Estimates, from a fitted model

# ML-estimated volume per atom V₀ [Å³]; ML-estimated formation enthalpy per atom [eV/atom]; ML-estimated point of fusion [kelvin]
Au₀.₀₅Mo₀.₉₅B₂: 8.81 -0.40 2454
Rb₄La₉Se₉: 32.0 -1.85 1744
In₁₇Al₁₂: 22.4 0.02 540
Be2FeTaS6 [R3c]: 18.17 -0.99 1430
Sr2CdSe3: 28.2 -1.74 1493
K₂Rb₃MgH₇: 21.2 -0.31 753
KSeNTe₂: 28.8 -0.19 634
Zn3NiAg6S7: 18.97 -0.41 1118
Mn₂AsPH₂Se₇: 22.6 -0.35 784
Gd₄BI₆: 33.6 -1.36 1209
NaDy2YSe6: 25.7 -1.85 1527
TbAl₆Si₆: 19.10 -0.18 1122
Sr₂H₈PtO₈: 9.67 -1.51 891
CrIO₄: 13.20 -1.20 1167
Ho₃NiAl₇: 18.79 -0.55 1543
Ba8Zr3Ag3S18: 25.8 -1.85 1599